Rough figures, taken from calculations and perturbed at random.

Within approximate HSE06, the binding energy of the complex for neutral pair from neutral constituents (> 0 is attractive) for a vacant tin site paired with yttrium on the tin site (Va_{Sn}–Y_{Sn}) in tetragonal tin(II) oxide comes to 1.34 eV.
The table lists the approximate HSE06 binding energy of the complex for Fermi energy at the conduction band edge (> 0 is attractive) for Nb on W's site next to P on Se's site in 2H-WSe2 (P63/mmc) as about -0.56 eV.
The trap depth Ec − Et (+/-) for Ge on Zr's site next to Ta on Zr's site in monoclinic ZrO2 (P21/c), according to approximate HSE06, is 1.72 eV.
Applied to Cl_{i} migration in rhombohedral lithium metatantalate (R3c, rhombohedral, charge state -1) (remark: In r2SCAN another form that isn't compact lies up to 0.3 eV below the one that the barrier counts from), approximate HSE06 gives the migration energy (Em) for three-dimensional transport as 1.2 eV.
In the case of lanthanum on the hafnium site paired with calcium on the hafnium site (La_{Hf}–Ca_{Hf}) in m-hafnium(IV) oxide (remark: the host may rearrange around Ca_Hf–La_Hf(-1)), the metastable trap depth Ec − Et (-/2-) from approximate HSE06 is 3.80 eV.
The approximate HSE06 number for the metastable trap depth Ec − Et (3+/2+) of nitrogen on the oxygen site paired with magnesium on the indium site (N_{O}–Mg_{In}) in bixbyite diindium trioxide is about 2.1 eV.
According to approximate r2SCAN, the energy change on moving the impurity from bulk silicon to the interface for an interstitial Cl atom at the Si0.5Ge0.5-on-Si(001) interface (0.84×10¹⁴ per cm²) (remark: the alloy is an ordered stand-in) equals -0.10 eV.
Q: What is the approximate r2SCAN+rVV10 with HSE06 band edges conduction band offset Ec(ZrO2) − Ec(BeTe) for Fm-3m ZrO2(110) on F-43m BeTe(110)? A: about -0.24 eV.
For an orthorhombic Cs2S(001)/tetragonal SrTiN2(001) junction, approximate r2SCAN+rVV10 gives the ideal work of separation as 0.45 J/m2.
As for beryllium sitting on aluminum or indium sites where the In0.5Al0.5As layer meets the underlying InP(001) (1.43×10¹⁴ per cm²), the bulk-to-interface segregation energy ΔE_seg (In0.5Al0.5As bulk reference) with approximate r2SCAN comes out at about 0.02 eV.
With exchange and correlation described by approximate r2SCAN, the migration energy (Em) for three-dimensional transport for Ca_{i} migration in corundum aluminum(III) oxide (R-3c, rhombohedral, charge state +2) is about 3.51 eV.
For iron sitting on gallium or indium sites where the In0.25Ga0.75N layer meets the underlying GaN(0001) (2.85×10¹⁴ per cm²) (remark: a nearly equal site gives another shift), we find the approximate r2SCAN change in band lineup (In0.25Ga0.75N minus GaN) to be about 0.0 eV.
Within the approximate r2SCAN approximation, the migration energy (Em) for three-dimensional transport for the indium–vacancy pair moving on the tantalum sublattice in bcc elemental tantalum (Im-3m, cubic) takes the value about 0.8 eV.
Applied to monoclinic Bi2In4S9(100) on a tetragonal BaTe3(001) substrate, approximate r2SCAN+rVV10 with HSE06 band edges gives the valence band offset Ev(Bi2In4S9) − Ev(BaTe3) as about -0.74 eV.
